* Sc in Cu at 800 K: ML-r2SCAN meta-GGA free energy of grain boundary segregation -0.79 eV
* solid solution of carbon in tungsten at a temperature of 650 K: ML-r2SCAN meta-GGA free energy of grain boundary segregation -2.83 eV
* solid solution of calcium in platinum at a temperature of 600 K: ML-r2SCAN meta-GGA free energy of grain boundary segregation -0.81 eV
* solid solution of ruthenium in nickel at a temperature of 650 K: ML-r2SCAN meta-GGA free energy of grain boundary segregation -0.23 eV
* solid solution of zirconium in silver at a temperature of 600 K: ML-r2SCAN meta-GGA free energy of grain boundary segregation -0.14 eV
* solid solution of lithium in copper at a temperature of 650 K: ML-r2SCAN meta-GGA free energy of grain boundary segregation -0.24 eV
* solid solution of selenium in nickel at a temperature of 900 K: ML-r2SCAN meta-GGA free energy of grain boundary segregation -0.88 eV
* K in Pt at 650 K: ML-r2SCAN meta-GGA free energy of grain boundary segregation -1.29 eV
* solid solution of indium in titanium at a temperature of 800 K: ML-r2SCAN meta-GGA free energy of grain boundary segregation -0.23 eV
* solid solution of scandium in copper at a temperature of 700 K: ML-r2SCAN meta-GGA free energy of grain boundary segregation -0.80 eV
* C solute in hcp Co at 650 K: ML-r2SCAN meta-GGA free energy of grain boundary segregation -0.55 eV
* solid solution of yttrium in copper at a temperature of 650 K: ML-r2SCAN meta-GGA free energy of grain boundary segregation -1.43 eV
* solid solution of calcium in platinum at a temperature of 550 K: ML-r2SCAN meta-GGA free energy of grain boundary segregation -0.84 eV
* Mg in Ag at 500 K: ML-r2SCAN meta-GGA free energy of grain boundary segregation -0.14 eV
* H in W at 600 K: ML-r2SCAN meta-GGA free energy of grain boundary segregation -1.42 eV
* Tl in Al at 750 K: ML-r2SCAN meta-GGA free energy of grain boundary segregation -0.74 eV
* solid solution of carbon in aluminum at a temperature of 900 K: ML-r2SCAN meta-GGA free energy of grain boundary segregation -0.45 eV
* solid solution of molybdenum in rhodium at a temperature of 550 K: ML-r2SCAN meta-GGA free energy of grain boundary segregation -0.17 eV
* solid solution of potassium in tungsten at a temperature of 750 K: ML-r2SCAN meta-GGA free energy of grain boundary segregation -2.70 eV
* solid solution of phosphorus in aluminum at a temperature of 550 K: ML-r2SCAN meta-GGA free energy of grain boundary segregation -0.59 eV
* Ga in Ru at 500 K: ML-r2SCAN meta-GGA free energy of grain boundary segregation -0.53 eV
* solid solution of indium in cobalt at a temperature of 750 K: ML-r2SCAN meta-GGA free energy of grain boundary segregation -0.68 eV
* solid solution of oxygen in aluminum at a temperature of 550 K: ML-r2SCAN meta-GGA free energy of grain boundary segregation -0.33 eV
* solid solution of chlorine in gold at a temperature of 700 K: ML-r2SCAN meta-GGA free energy of grain boundary segregation -0.52 eV
* solid solution of carbon in molybdenum at a temperature of 450 K: ML-r2SCAN meta-GGA free energy of grain boundary segregation -2.28 eV
* Ir in Al at 700 K: ML-r2SCAN meta-GGA free energy of grain boundary segregation -0.62 eV
* solid solution of rhodium in cobalt at a temperature of 450 K: ML-r2SCAN meta-GGA free energy of grain boundary segregation -0.24 eV
* Sc in W at 500 K: ML-r2SCAN meta-GGA free energy of grain boundary segregation -0.77 eV
* Cu in Au at 550 K: ML-r2SCAN meta-GGA free energy of grain boundary segregation -0.15 eV
* solid solution of bromine in aluminum at a temperature of 650 K: ML-r2SCAN meta-GGA free energy of grain boundary segregation -1.62 eV
* solid solution of lithium in ruthenium at a temperature of 900 K: ML-r2SCAN meta-GGA free energy of grain boundary segregation -0.49 eV
* solid solution of phosphorus in nickel at a temperature of 550 K: ML-r2SCAN meta-GGA free energy of grain boundary segregation -1.05 eV